A fitted model's guesses for possibly hypothetical materials (not first-principles results)

When MgOsRuSc [F-43m] is calculated with ML-DFT (r2SCAN), the bulk elastic modulus is 157 GPa.

We ran ML-DFT (r2SCAN) on As8NiPd3 [R-3] and found that its intraband plasma frequency is 2.56 eV.

We ran ML-DFT (r2SCAN) on a Zr5Ge3/β-Ga2O3 (100) Schottky contact and found that its specific interfacial energy is -2.32 J m-2.

When H12P2Ra3 [I4_1/a] is calculated with ML-DFT (r2SCAN), the conduction-band effective mass is 0.80 m_e.

When a NbIr3/3C-SiC (001) Schottky contact is calculated with ML-DFT (r2SCAN), the specific interfacial energy is 1.87 J m-2.

When a-Bi0.62Si0.38O1.01N0.45 is calculated with ML-DFT (r2SCAN) (remark: a learned potential made the glass), the low-frequency dielectric constant is 19.8.

We ran ML-hybrid DFT (HSE06) on Sb2MnKO6 [C2/c] and found that its predicted energy band gap is 2.30 eV.

When amorphous Ba45As38Co17 oxide is calculated with ML-r2SCAN+rVV10 (remark: a learned potential made the glass), the tensile modulus is 42.4 GPa.

We ran ML-r2SCAN+rVV10 on CdCeI6 [P-31m] and found that its mh* is 1.60 m_e.

When AlMg2 [P6_222] is calculated with ML-DFT (r2SCAN), the average linear thermal expansivity at T = 300 K is 18.4 ppm/°C.

We ran ML-DFT (r2SCAN) on FeNb3Zr2 [P4mm] and found that its intrinsic resistivity at 300 K is 43.1 μΩ-cm.

We ran ML-r2SCAN+U on the (101) surface of AgFe(CrO4)2 [C2/m] (from the bulk band edges) and found that its E_vac − E_VBM is 7.27 eV.

When the (310) surface of BaGaGeLaO6 [F-43m] is calculated with ML-DFT (r2SCAN), the surface formation energy is 1.17 J m-2.

When the (011) surface of Ir10N9 [C2/m] is calculated with ML-DFT (r2SCAN), the WF is 5.41 eV.

We ran ML-r2SCAN+rVV10 on I2SnSr3 [Immm] and found that its formation energy per atom is -1.34 eV per atom.

When Al4Ga2Ru [Cmcm] is calculated with ML-DFT (r2SCAN), the intraband plasma frequency is 3.52 eV.

We ran ML-hybrid DFT (HSE06) on Na4CdSe3 [P21/c] and found that its predicted energy band gap is 2.46 eV.

When a La substitutional on Ba (LaBa) in barium zirconate [Pm-3m] is calculated with ML-hybrid DFT (HSE06) (remark: further charges may be stable), the E(1+/0) - E_VBM is 4.66 eV.

We ran ML-DFT (r2SCAN) on the (20-21) surface of Al6FeOs3Ti6Zn2 [P-62m] and found that its surface formation energy is 2.11 J m-2.

We ran ML-hybrid DFT (HSE06) on Hf3SnO7 [Pca21] and found that its high-frequency relative permittivity is 4.67.

We ran ML-DFT (r2SCAN) on the (10-10) surface of GePd5Sb3 [P6_3/mcm] and found that its WF is 4.63 eV.

When SnHf11S24 [P-31m] (temperature: 300) is calculated with ML-r2SCAN+rVV10, the direction-averaged phonon thermal conductivity of the isotopically pure crystal at 300 K from the Boltzmann transport equation with r2SCAN is 4.3 W/(m K).

When the crystalline Hf3W–amorphous HfO2 interface is calculated with ML-DFT (r2SCAN) (remark: a learned potential made the glass; this method failed a lab check), the effective gate work function φm,eff is 3.56 eV.

We ran ML-r2SCAN+rVV10 on monolayer h-BN on Fe(110) and found that its work of adhesion W_adh for rigid separation is 1.15 J m-2.